Neural-network predictions:

MnSc7Cl12 [R-3]
functional: ML-r2SCAN+rVV10
electron effective mass in the ab plane: 10.9 m₀